Fe3CuSnS2 (#166); ML-DFT-r2SCAN; minimum reflectance of the dip 39.7 %
Nb2V2GaSi (#99); ML-DFT-r2SCAN; Im ε_inter at ħω = 0.5 eV 59
NiRh2Sb3 (#123); ML-DFT-r2SCAN; largest intraband plasma frequency 5.17 eV
Tm2CuTi3O10 (#119); ML-r2SCAN shifted to the HSE06 gap; direct optical absorption onset E_onset at 10 μm⁻¹ 4.43 eV
Sn5BSe4 (#87), neutral Se vacancy (V_Se); ML-DFT-r2SCAN; M_tot(with vacancy) − M_tot(pristine) -0.001 μ_B
BaY11Au (C2/m); ML-DFT-r2SCAN; smallest principal plasma frequency 1.14 eV
YBiCF2 (#156); ML-DFT-r2SCAN; maximum longitudinal piezoelectric stress coefficient 1.84 C m⁻²
BaSr3U2Zn2O12 (#1); ML-DFT-r2SCAN; density 6.98 g/cm³
Sr8In8Fe19 (Cm); ML-r2SCAN shifted to the HSE06 gap; predicted excess of the optical onset over the energy gap 0.222 eV
Ca2ZnSb (#38); ML-r2SCAN+rVV10; longitudinal wave speed cL 4.61 km s⁻¹
SiAl2WO8 (#65); ML-r2SCAN+U; universal anisotropy index (5G_V/GR + KV/KR − 6) 1.09
Sc4MgAu5 (#123); ML-DFT-r2SCAN; wavelength at the reflectance minimum 464 nm